{"compound": "lanthanum cadmium oxide La2CdO4", "space_group": "P2_12_12_1", "method": "ML-r2SCAN+rVV10", "cohesive energy E_c [eV per atom]": 6.03}
{"compound": "copper palladium sulfide Cu3PdS4", "space_group": "I-42m", "method": "ML-DFT (r2SCAN)", "cohesive energy E_c [eV per atom]": 3.72}
{"compound": "ScGe5", "space_group": "P3", "method": "ML-DFT (r2SCAN)", "cohesive energy E_c [eV per atom]": 4.11}
{"compound": "intermetallic Be2Au", "space_group": "P-3m1", "method": "ML-DFT (r2SCAN)", "cohesive energy E_c [eV per atom]": 3.67}
{"compound": "intermetallic K2Cd3CuPd3", "space_group": "Fmm2", "method": "ML-DFT (r2SCAN)", "cohesive energy E_c [eV per atom]": 2.50}
{"compound": "magnesium zirconium chromium silicide Mg23Zr6Cr12Si10", "space_group": "I4_1md", "method": "ML-DFT (r2SCAN)", "cohesive energy E_c [eV per atom]": 3.36}
{"compound": "nickel zinc antimonide Ni9ZnSb2", "space_group": "Imm2", "method": "ML-DFT (r2SCAN)", "cohesive energy E_c [eV per atom]": 4.14}
{"compound": "Al1 C2 Sb1 V4", "space_group": "P-6m2", "method": "ML-DFT (r2SCAN)", "cohesive energy E_c [eV per atom]": 5.46}
{"compound": "Ba1 Be1 O6 Pd1 Si1", "space_group": "R3c", "method": "ML-r2SCAN+rVV10", "cohesive energy E_c [eV per atom]": 5.60}
{"compound": "Zn24Ga8Cu9Si4Rh3", "space_group": "I4/mmm", "method": "ML-DFT (r2SCAN)", "cohesive energy E_c [eV per atom]": 2.81}
{"compound": "O6 Se2 Te1", "space_group": "Pa-3", "method": "ML-r2SCAN+rVV10", "cohesive energy E_c [eV per atom]": 3.58}
{"compound": "cadmium zirconium chloride Cd3ZrCl8", "space_group": "C222", "method": "ML-r2SCAN+rVV10", "cohesive energy E_c [eV per atom]": 3.20}
{"compound": "C20H16Cl2N4O8Pt", "space_group": "P-1", "method": "ML-r2SCAN+rVV10", "cohesive energy E_c [eV per atom]": 4.97}
{"compound": "YAgPb3", "space_group": "I4mm", "method": "ML-DFT (r2SCAN)", "cohesive energy E_c [eV per atom]": 3.22}
{"compound": "intermetallic Fe2Ru12Ni7", "space_group": "P-6", "method": "ML-DFT (r2SCAN)", "cohesive energy E_c [eV per atom]": 5.44}
{"compound": "indium oxide In4O3", "space_group": "P2_1/m", "method": "ML-DFT (r2SCAN)", "cohesive energy E_c [eV per atom]": 3.90}